Output of a DFT surrogate for materials that may not exist

Compound & Space group & System & Functional & Remark & Trap level E$_t$ − E$_v$ (0/-) [eV] \\
\hline
MgCa3O4 & Cm & interstitial H & ML-DD-RSH-CAM & further charges may be stable & 5.27 \\
benitoite-type BaSi$_4$O$_9$ & - & barium-site calcium & ML-DD-RSH-CAM & further charges may be stable & 6.98 \\
Ca9Cu2Co4O14 & C2/m & O vacancy & ML-HSE & further charges may be stable & 2.56 \\
Ra$_3$P$_6$O$_6$N$_8$ & P$\bar{3}$, trigonal & nitrogen-on-oxygen antisite & ML-DD-RSH-CAM & further charges may be stable & 2.32 \\